Estimated by a model fitted to DFT

At the ML-r²SCAN+rVV10 level, a film of orthorhombic NiSi(001) on orthorhombic BaBr₂(101) (remark: this method failed a lab check: work of separation) shows an ideal work of separation (W_sep) of 0.49 J/m2.

According to ML-r²SCAN+rVV10, a film of bct In(101) on bcc Cr(110) has an ideal work of separation (W_sep) of 2.38 J/m2.

At the ML-r²SCAN+rVV10 level, a film of hexagonal YGa₂(0001) on tetragonal BaTiO₃(110) (remark: this method failed a lab check: work of separation) shows an ideal work of separation (W_sep) of 2.05 J/m2.

According to ML-r²SCAN+rVV10, a film of pyrite-type PdAs₂(110) on rhombohedral double perovskite Ba₂BiSbO₆(112̄0) (remark: this method failed a lab check: work of separation) has an ideal work of separation (W_sep) of 1.04 J/m2.

At the ML-r²SCAN+rVV10 level, a film of cubic Sc₃InN(100) on trigonal SiO₂(101̄1) (remark: this method failed a lab check: work of separation) shows an ideal work of separation (W_sep) of 2.97 J/m2.

At the ML-r²SCAN+rVV10 level, a film of monoclinic Hf₂Te(001) on monoclinic AlNbO₄(201̄) (remark: this method failed a lab check: work of separation) shows an ideal work of separation (W_sep) of 1.14 J/m2.

According to ML-r²SCAN+rVV10, I4/mmm WSi2(001) on Pm-3m ThRh3(100) has an ideal work of separation (W_sep) of 5.61 J/m2.

According to ML-r²SCAN+rVV10, a film of cubic InAs(110) on cubic BaS(100) has an ideal work of separation (W_sep) of 0.37 J/m2.

At the ML-r²SCAN+rVV10 level, a film of tetragonal PdSe(100) on trigonal La₂O₃(0001) shows an ideal work of separation (W_sep) of 0.83 J/m2.

According to ML-r²SCAN+rVV10, a film of face-centered cubic Rh(111) on rhombohedral Ni₃S₂(213̄1) has an ideal work of separation (W_sep) of 2.57 J/m2.

According to ML-r²SCAN+rVV10, a film of cubic NbC(100) on hexagonal Hf(101̄1) has an ideal work of separation (W_sep) of 3.74 J/m2.

According to ML-r²SCAN+rVV10, a film of monoclinic Co₂Al₉(101) on hexagonal Ru(0001) has an ideal work of separation (W_sep) of 4.23 J/m2.

According to ML-r²SCAN+rVV10, Fd-3m Si(110) on F-43m YNiSb(110) has an ideal work of separation (W_sep) of 2.21 J/m2.

According to ML-r²SCAN+rVV10, a film of orthorhombic Cu₃Ge(100) on hexagonal AgCoO₂(101̄0) (remark: this method failed a lab check: work of separation) has an ideal work of separation (W_sep) of 1.19 J/m2.

According to ML-r²SCAN+rVV10, a film of monoclinic TiS₃(101̄) on tetragonal HgI₂(001) has an ideal work of separation (W_sep) of 0.23 J/m2.

According to ML-r²SCAN+rVV10, a film of MgCu2-type YPt₂(111) on trigonal SrMg₂N₂(0001) (remark: this method failed a lab check: work of separation) has an ideal work of separation (W_sep) of 1.7 J/m2.

According to ML-r²SCAN+rVV10, Sc(0001) on LaGaO3(120) (orthorhombic perovskite structure) (remark: this method failed a lab check: a work of adhesion's change between two substrates) has a separation work of 3.06 J/m2.

According to ML-r²SCAN+rVV10, a film of face-centered cubic Au(100) on rhombohedral Cs₂O(101̄4) (remark: this method failed a lab check: work of separation) has an ideal work of separation (W_sep) of 0.74 J/m2.

At the ML-r²SCAN+rVV10 level, a Ti(0001) coating on YTaO₄(010) (remark: this method failed a lab check: a work of adhesion's change between two substrates) shows a separation work of 2.18 J/m2.

According to ML-r²SCAN+rVV10, a film of trigonal La₂O₃(0001) on PbFCl-type LaSF(001) has an ideal work of separation (W_sep) of 0.81 J/m2.

At the ML-r²SCAN+rVV10 level, a film of cubic LaCd(110) on orthorhombic ScSi(010) shows an ideal work of separation (W_sep) of 1.72 J/m2.

At the ML-r²SCAN+rVV10 level, a Ta(110) coating on layered boron nitride-structured BN(0001) (remark: this method failed its lab check) shows a separation work of 0.43 J/m2.

According to ML-r²SCAN+rVV10, a film of hexagonal Ti₃Se₄(101̄0) on monoclinic NbSb₂(101̄) has an ideal work of separation (W_sep) of 1.36 J/m2.

At the ML-r²SCAN+rVV10 level, a film of CsCl-type ErMg(100) on body-centered cubic K(110) shows an ideal work of separation (W_sep) of 0.72 J/m2.